* ErAuSn in P6_3mc, #186, (10-12) face: ML-RPBE adsorption energy of atomic sulfur at the GGA-RPBE level -2.29 eV
* Li2La3Si4C2 in P1, (010) surface: ML-BEEF-vdW, on RPBE's structures adsorption energy ΔE_H calculated with the BEEF-vdW functional -0.47 eV
* HfCu2P2 in P-3m1, #164, (11-23) face: ML-DFT (r2SCAN) r2SCAN-calculated sulfur adsorption energy ΔE_S -0.82 eV
* BaCu2VO5 in P2_12_12_1, #19, (1 0 2) face: an ML model of the study of adsorption in HSE06+D4 (starting from r²SCAN's structures) HSE06-D4 E_ad of H -1.21 eV
* CuAl2Sn2P5 in C2, #5, (1 0 0) face: an ML model of the study of adsorption in HSE06 (starting from r²SCAN's structures) S adsorption energy (HSE06) -0.92 eV
* ordered Ta0.5Nb2.5C2 in C2/m, #12, (1 1 -2) face: ML-RPBE RPBE adsorption energy of OH -1.83 eV
* SrWO4 in Pbcn, #60, (1 1 1) face: an ML model of the study of adsorption in HSE06+D4 (starting from r²SCAN's structures) ΔE_ads(OH) at the HSE06-D4 level 2.06 eV
* Ni2MnZn2Ga in P4/mmm, #123, (1 0 3) face: ML-DFT (r2SCAN) r2SCAN-calculated hydrogen adsorption energy ΔE_H -0.53 eV
* SrYb2O4 in Pnma, #62, (2 0 1) face: an ML model of the study of adsorption in HSE06 (starting from r²SCAN's structures) F adsorption energy (HSE06) -0.60 eV
* CaSmGa3O7 in Cmm2, #35, (0 1 0) face: ML-RPBE adsorption energy of atomic hydrogen at the GGA-RPBE level 0.31 eV
* NbZnGa2 in I4/mmm, (001) surface: ML-RPBE adsorption energy of atomic hydrogen at the GGA-RPBE level -0.15 eV
* BaZn4Cu5Po4 in P6/mmm, #191, (11-22) face: ML-RPBE adsorption energy of atomic hydrogen at the GGA-RPBE level 0.00 eV
* MgGa5O8 in F-43m, #216, (1 0 0) face: ML-RPBE adsorption energy of atomic oxygen at the GGA-RPBE level 1.70 eV
* Hf2SnP in R3m, #160, (01-15) face: an ML model of the study of adsorption in HSE06 (starting from r²SCAN's structures) S adsorption energy (HSE06) -2.64 eV
* monoclinic GdNbO4, (0 1 0) face: an ML model of the study of adsorption in HSE06 (starting from r²SCAN's structures) H adsorption energy (HSE06) 1.26 eV
* CaCdAlSiAs in P3m1, #156, (11-20) face: ML-RPBE adsorption energy of atomic sulfur at the GGA-RPBE level -1.34 eV
* Rh2TaTe in Pmn21, (100) surface: ML-DFT (r2SCAN) r2SCAN E_ad(NH3) -0.85 eV
* Sc2Ni5As in Cmmm, #65, (0 1 0) face: an ML model of the study of adsorption in HSE06 (starting from r²SCAN's structures) ΔE_ads(CO) at the HSE06 level -1.99 eV
* Sr2PdBi3 in Pmm2, #25, (1 0 2) face: ML-DFT (r2SCAN) r2SCAN-calculated oxygen adsorption energy ΔE_O -0.30 eV
* PtInSi in P4/nmm, (101) surface: ML-DFT (r2SCAN) r2SCAN E_ad(OOH) 2.89 eV
* YHfTiZn8Au5 in Cm, #8, (0 0 1) face: ML-DFT (r2SCAN) r2SCAN E_ad(H2O) -0.86 eV
* ordered Hf0.25Zr0.75Bi in Pmmn, #59, (0 2 1) face: ML-DFT (r2SCAN) r2SCAN E_ad(CH3) -0.21 eV
* TlBa2SbO6 in C2/m, (31-1) surface: an ML model of the study of adsorption in HSE06+D4 (starting from r²SCAN's structures) HSE06-D4 E_ad of H -1.74 eV
* Zr2PCl2 in P-3m1, #164, (0001) face: an ML model of the study of adsorption in HSE06 (starting from r²SCAN's structures) ΔE_ads(CO) at the HSE06 level -0.04 eV